amorphous Sb67Al19B14 oxide / ML-r2SCAN with HSE06's shift (remark: a learned potential made the glass; this method failed a lab check) / predicted optical band gap Eg from the Tauc plot: 3.3 eV
tricopper silicide (Cu3Si) in #220, (100) face / ML-r2SCAN / E_surf: 1.3 J/m^2
glassy (HfO2)0.691(Nb2O5)0.235(GeO2)0.074 / ML-r2SCAN+rVV10 (remark: a learned potential made the glass) / ρ: 7.0 g/cm^3
In0.4375Al0.5625As0.75P0.25/Ge on ZnSe(001) / ML-HSE06 + spin-orbit coupling (remark: this method failed a lab check) / valence-band edge of In0.4375Al0.5625As0.75P0.25 above that of Ge: -0.9 eV
Cr3Si on c-BN(001) / ML-r2SCAN / interfacial energy γ: 4.4 J/m^2
scandium tin niobium oxide (ScSnNbO6) in #61 / ML-HSE06 / predicted band gap: 4.5 eV
amorphous Al0.8B0.2O1.5 gate dielectric on InSb / ML-r2SCAN with hybrid band edges (remark: a learned potential made the glass; this method failed a lab check) / conduction-band edge of Al0.8B0.2O1.5 above that of InSb: 3.8 eV
Fm-3m ScAs(100) on Pca21 CoAsS(010) / ML-r2SCAN+rVV10 (remark: this method failed a lab check) / work per unit area to separate the interface into two free surfaces: 1.1 J/m^2
cubic KI(100) on top of cubic Si(100), lattice match 2 / ML-r2SCAN+rVV10 with HSE06 band edges / valence-band edge of KI above that of Si: -2.3 eV
CaRuVO6 in P-31c / ML-r2SCAN0 (remark: without LO-TO splitting) / maximum zone-center phonon frequency (no LO-TO splitting): 765 cm-1
Fe3Si on Ga2AsSb(001) / ML-r2SCAN / interfacial energy γ: 2.0 J/m^2
glassy Ti14As13Se73 / ML-r2SCAN+rVV10 (remark: a learned potential made the glass) / elastic modulus (E): 18 GPa